Estimates, from a fitted model

Columns: ML-estimated coefficient of linear thermal expansion [×10⁻⁶ K⁻¹]; ML-estimated thermal conductivity [W/(m K)]; ML-estimated Debye temperature θ_D [K]
Co₃S₀.₁₉₅O₁.₇₅₅, 14 3.47 415
CaCu₃Ti₃.₃₆Fe₀.₆₄O₁₂, 10 2.93 618
Zr₂FeF₁₁, 10 2.19 348
Mn₀.₀₄Ba₀.₉₆LiF₂.₈O₀.₁, 26 2.61 389
RbBaBr₃, 36 0.74 140
CsNbS₃, 27 0.73 184
Al0.802Ga0.2Fe0.003HO2, 9 5.7 828
Sr₀.₈₅Zn₀.₁₅H₂.₉, 19 2.05 391
Ca₉Mg₄Ta₆SiO₃₀, 9 2.25 517
SrAuSe₂F, 20 0.91 181
Cu2O0.86N0.14, 0.9 3.86 184
Pd₂₅Sn₉, 14 13.2 302
RbYb(WO₄)₂, 10 3.00 336
Mn₂InC, 13 14.9 368
Fe₀.₉₉₃₄Ti₀.₀₀₁₈Mn₀.₀₀₂₈S₀.₉₄₂Se₀.₀₆, 16 3.97 303
La₃Hf₆CoN₁₂, 9 3.16 423
NdBeBr₅, 28 0.64 160
Tb4IrGa, 12 0.96 208
Cd0.24Pb0.76Se, 19 0.78 172
IrS₁₄, 27 3.31 196
SrCo₂O₄, 9 5.1 418
Ni₀.₉₆Mg₀.₀₄O, 11 19.9 604
Zn₀.₉Y₀.₁O, 5.3 8.0 416
NbVO5, 4.0 3.76 438
GeZrGa, 12 14.4 382